Estimated by a model fitted to DFT

When P63/mcm Hf5Si3(10-10) on R3m MoS2(0001) is calculated with ML-r2SCAN+rVV10 (remark: this method failed a lab check: work of separation), the work of separation is 1.99 J/m².
When tetragonal TmOI(001) on top of cubic GaAs(100) is calculated with ML-r2SCAN+rVV10, the work of separation is 0.41 J/m².
When P63/mmc K3Bi(0001) on Fd-3m ZnRh2O4(111) is calculated with ML-r2SCAN+rVV10, the work of separation is 1.9 J/m².
When H-phase Ti$_2$AlN(10$\bar{1}$0) on top of tetragonal Co$_2$B(110) is calculated with ML-r2SCAN+rVV10, the work of separation is 3.06 J/m².